# Predictions of a model fitted to DFT

At the ML-r2SCAN level, ScCo3Sn2 (C2/m, no. 12) shows a solar energy absorption of an opaque layer of 45.8 %.
According to ML-r2SCAN, BaSb2As2 (I4/mmm, no. 139) has a solar energy absorption of an opaque layer of 42.9 %.
At the ML-r2SCAN level, Al3FePdPt5 (P1, no. 1) shows a solar energy absorption of an opaque layer of 40.1 %.
According to ML-r2SCAN, La2AgAuGe2 (P-6m2) has a solar energy absorption of an opaque layer of 49.1 %.
According to ML-r2SCAN, Sc4PS3 (Cmmm, no. 65) has a solar energy absorption of an opaque layer of 42.1 %.
At the ML-r2SCAN level, BaMn2Zn2 (C2/m) shows a solar energy absorption of an opaque layer of 44.3 %.
At the ML-r2SCAN level, La2Ag3B2 (Cmcm, no. 63) shows a solar energy absorption of an opaque layer of 41.1 %.
According to ML-r2SCAN, AgCu5Ir8 (F-43m, no. 216) has a solar energy absorption of an opaque layer of 27.2 %.
According to ML-r2SCAN, ScHfCoZn (P4mm, no. 99) has a solar energy absorption of an opaque layer of 49.3 %.
At the ML-r2SCAN level, Hf6Al3Zn3Co4 (P-62m, no. 189) shows a solar energy absorption of an opaque layer of 43.4 %.
According to ML-r2SCAN, Dy9Zr5O5 (P4/n, no. 85) has a solar energy absorption of an opaque layer of 46.2 %.
According to ML-r2SCAN, SrIr2Ga2B (P4/mmm, no. 123) has a solar energy absorption of an opaque layer of 53.9 %.